Values estimated by a neural network for possibly hypothetical materials (not first-principles results):

ML-DFT-HSE06 gives monoclinic PtTl2I4Cl2 in No. 12 an estimated energy band gap of 1.2 eV. ML-RPBE gives the monoclinic TiTa8InN12 (001) surface in No. 8 a hydrogen adsorption energy calculated with the RPBE functional of -0.2 eV. ML-r2SCAN+rVV10 with HSE06 band edges gives 1L HfS2 in contact with RuAl (110) (remark: this method failed a lab check) a ΦBn of 0.5 eV. ML-DFT-r2SCAN gives crystalline W3Ir/SiO2 (remark: a learned potential made the glass; this method failed a lab check) an eWF of 4.5 eV. ML-r2SCAN with HSE06 band edges gives Zr3Si2/GaAs (110) (remark: this method failed a lab check) a ΦBn of 0.5 eV. ML-r2SCAN+rVV10 with HSE06 band edges predicts that monolayer MoSi2N4 on Al(111) (remark: this method failed a lab check) has a ΦBn of 0.2 eV. ML-DFT-r2SCAN gives tetragonal Ga4Ir2Re in No. 140 an enthalpy of formation of -0.2 eV/atom. ML-DFT-r2SCAN gives CoSbTe in Pmn21 a bulk resistivity at room temperature of 32 uOhm cm. ML-DFT-r2SCAN gives trigonal Ag5Ga7Al4MnY6 in No. 156 an estimated energy band gap of 0.0 eV. ML-r2SCAN+rVV10 predicts that B2O3–K2O–HfO2 glass (36.1 mol% B2O3, 31.9 mol% K2O, 31.9 mol% HfO2) (remark: a learned potential made the glass) has a dens. of 3.7 g/cm^3. ML-DFT-HSE06 gives orthorhombic ZrCu3Rb2F12 in No. 57 an estimated energy band gap of 4.9 eV. ML-r2SCAN+rVV10 gives monoclinic Li15H12ClN3O in No. 4 an electron effective mass of 1.4 mₑ.